Calculated results with some random noise added

{"compound": "zinc-blende indium monophosphide", "space_group": "F-43m, No. 216", "system": "diffusion of interstitial Al, singly positive", "method": "approximate r²SCAN", "E_mig for 3D diffusion [eV]": 1.08}
{"compound": "zinc-blende boron monoarsenide", "space_group": "F-43m, No. 216", "system": "diffusion of interstitial Be, doubly positive", "method": "approximate r²SCAN", "E_mig for 3D diffusion [eV]": 1.41}
{"compound": "corundum aluminum(III) oxide", "space_group": "R-3c, No. 167", "system": "diffusion of interstitial Ge, net charge +4", "method": "approximate r²SCAN", "E_mig for 3D diffusion [eV]": 3.35}
{"compound": "wurtzite aluminium nitride", "space_group": "P6_3mc, No. 186", "system": "diffusion of the Y_Al-V_Al complex, triply negative", "method": "approximate r²SCAN", "migration barrier in the (0 0 1) plane [eV]": 2.51}
{"compound": "zinc-blende boron nitride", "space_group": "F-43m, No. 216", "system": "diffusion of interstitial In, singly positive", "method": "approximate HSE06", "E_mig for 3D diffusion [eV]": 6.63}
{"compound": "zinc-blende ZnSe", "space_group": "F-43m, No. 216", "system": "diffusion of interstitial Au, singly positive", "method": "approximate r²SCAN", "E_mig for 3D diffusion [eV]": 0.53}
{"compound": "zinc-blende gallium monoarsenide", "space_group": "F-43m, No. 216", "system": "diffusion of interstitial O, net charge 0", "method": "approximate r²SCAN", "E_mig for 3D diffusion [eV]": 1.69}
{"compound": "ordered ferroelectric hafnium zirconate", "space_group": "Pc, No. 7", "system": "diffusion of interstitial He, net charge 0", "method": "approximate r²SCAN", "migration barrier in the (0 1 0) plane [eV]": 1.17}
{"compound": "tetragonal strontium titanium trioxide", "space_group": "I4/mcm, No. 140", "system": "diffusion of interstitial Zr, net charge +4", "method": "approximate r²SCAN", "E_mig for 3D diffusion [eV]": 2.92}
{"compound": "SiC", "space_group": "F-43m", "system": "He migration by the interstitial mechanism, 3C, charge 0", "method": "approximate HSE06", "E_mig for 3D diffusion [eV]": 1.25}
{"compound": "bulk 2H-tungsten(IV) sulfide", "space_group": "P6_3/mmc, No. 194", "system": "diffusion of interstitial Ge, net charge 0", "method": "approximate r²SCAN", "remark": "r2SCAN's barrier changed by -0.12 eV from the smaller supercell to the larger, so it may not be converged in the cell's size", "migration barrier in the (0 0 1) plane [eV]": 0.47}
{"compound": "rock-salt titanium(IV) carbide", "space_group": "Fm-3m, No. 225", "system": "diffusion of the Au_Ti-V_Ti complex", "method": "approximate r²SCAN", "remark": "The search reached its limit of time before it had tried every likely hop, so a lower path is likelier than usual; The C atoms round a vacancy of Ti can bond to each other in many ways, of which a search meets only some", "E_mig for 3D diffusion [eV]": 6.31}